{"formula": "NiAl(110) on SnO2(110) (rutile structure)", "xc": "ML-r2SCAN+rVV10 with HSE06 band edges", "electron barrier [eV]": -0.32}
{"formula": "K3Bi2Br3I6", "sg": "#150", "xc": "ML-HSE06", "predicted band gap [eV]": 2.95}
{"formula": "Rb2PbHgO4", "sg": "#10", "xc": "ML-r2SCAN", "mean electron effective mass [m_e]": 0.36}
{"formula": "La3SmGa4O12", "sg": "#161", "xc": "ML-r2SCAN", "remark": "without LO-TO splitting", "highest zone-center phonon frequency [cm-1]": 714}
{"formula": "GaAs/AlGaAs (75% Al) heterostructure, coherently strained to (001)-oriented In0.5625Al0.4375P", "xc": "ML-HSE06 + spin-orbit coupling", "remark": "this method failed a lab check", "hole barrier from the first layer into the second [eV]": 0.45}
{"formula": "V2Ag2Bi2MoO12", "sg": "#4", "xc": "ML-r2SCAN", "remark": "without LO-TO splitting", "highest zone-center phonon frequency [cm-1]": 989}
{"formula": "RuTeSe", "sg": "#31", "case": "(010) surface", "xc": "ML-r2SCAN", "ionization energy [eV]": 4.78}
{"formula": "CaAuZn4", "sg": "#12", "case": "(310) surface", "xc": "ML-RPBE", "adsorption energy of C by RPBE [eV]": 3.32}
{"formula": "Ta5BeNi2B5", "sg": "#216", "xc": "ML-r2SCAN", "phonon-limited resistivity at 300 K [μΩ cm]": 50}
{"formula": "TaN(110)/ML arsenene", "xc": "ML-r2SCAN+rVV10 with HSE06 band edges", "remark": "this method failed a lab check", "electron barrier [eV]": 0.92}
{"formula": "K0.5Na0.5TaO3/Na0.5Ag0.5TaO3 heterostructure, coherently strained to (001)-oriented PbSnO3", "xc": "an ML model of a dielectric-dependent hybrid + spin-orbit coupling", "remark": "this method failed a lab check", "electron barrier from the first layer into the second [eV]": 0.14}
{"formula": "pyrochlore gadolinium stannate", "case": "neutral O vacancy, O-rich conditions", "xc": "ML-r2SCAN", "formation energy [eV]": 4.62}
{"formula": "Co7Ga3", "sg": "#229", "case": "(111) surface", "xc": "ML-r2SCAN", "work function [eV]": 4.53}
{"formula": "K2Li12Te7", "sg": "#2", "case": "Te vacancy", "xc": "ML-DD-RSH-CAM", "remark": "further charges may be stable", "transition level above valence band (+1/0) [eV]": 2.39}
{"formula": "amorphous In56Ga27Zn17 oxide", "xc": "ML-r2SCAN+rVV10", "remark": "a learned potential made the glass", "density [g/cm³]": 6.30}
{"formula": "Rb2Tl4O7", "sg": "P-31m", "case": "(21-30) surface", "xc": "ML-r2SCAN+rVV10", "surface energy [J/m2]": 0.74}
{"formula": "AlAs0.0625Sb0.9375/Hg0.6875Cd0.3125Se on GaSb(001)", "xc": "ML-HSE06 + spin-orbit coupling", "remark": "this method failed a lab check", "hole barrier from the first layer into the second [eV]": 0.46}
{"formula": "Cu2ReSe4", "sg": "I-42m", "case": "interstitial Cu", "xc": "ML-r2SCAN+rVV10 with HSE06 band edges", "remark": "further charges may be stable", "transition level above valence band (+1/0) [eV]": 1.02}
{"formula": "Ag2BiAsRuO3", "sg": "#63", "xc": "ML-r2SCAN", "bulk modulus [GPa]": 115}
{"formula": "Mg6ZnSn5Sb3", "sg": "Cm", "xc": "ML-r2SCAN+rVV10", "plasma frequency [eV]": 3.26}
{"formula": "amorphous Ga2Hf2O7 on monolayer MoS2", "xc": "ML-r2SCAN with hybrid band edges", "remark": "a learned potential made the glass; this method failed a lab check", "electron barrier [eV]": 1.48}
{"formula": "PoSe2", "sg": "#64", "case": "H interstitial", "xc": "ML-r2SCAN+rVV10 with HSE06 band edges", "remark": "further charges may be stable", "transition level above valence band (+1/0) [eV]": 0.78}
{"formula": "MgTa3Os4", "sg": "#166", "xc": "ML-r2SCAN, quasi-harmonic to first order", "mean linear thermal expansion at 300 K by r2SCAN [10⁻⁶/K]": 5.9}
{"formula": "ZrTi2C", "sg": "C2/m", "xc": "ML-r2SCAN", "formation energy [eV/atom]": -0.51}
{"formula": "Ti4In3", "sg": "P6/mmm", "case": "(11-22) surface", "xc": "ML-r2SCAN", "work function [eV]": 4.07}
{"formula": "Cs2Cd3SiAs4", "sg": "#21", "xc": "ML-r2SCAN+rVV10", "mean electron effective mass [m_e]": 0.252}
{"formula": "Ba2Ca2GeO6", "sg": "#11", "xc": "ML-HSE06", "predicted band gap [eV]": 4.88}
{"formula": "R-3m KYS2(10-14) on P63/mmc MoTe2(0001)", "xc": "ML-r2SCAN+rVV10", "remark": "this method failed a lab check", "work of separation [J/m²]": 0.33}
{"formula": "Li2Ta4TiO10", "sg": "P-3m1", "case": "(10-13) surface", "xc": "an ML model of the study of adsorption in HSE06+D4 (starting from r2SCAN+rVV10's structures)", "adsorption energy of CO by HSE06+D4 [eV]": -1.89}
{"formula": "Tl3Hf/a-HfO2 interface", "xc": "ML-r2SCAN", "remark": "a learned potential made the glass; this method failed a lab check", "effective work function [eV]": 3.59}
{"formula": "AcYP2", "sg": "#166", "case": "(10-14) surface", "xc": "ML-r2SCAN", "ionization energy [eV]": 3.84}
{"formula": "TiO2(112) [I41/amd]/Cu3TaSe4(110) heterostructure", "xc": "ML-r2SCAN+rVV10 with HSE06 band edges", "valence offset (film less substrate) [eV]": -2.90}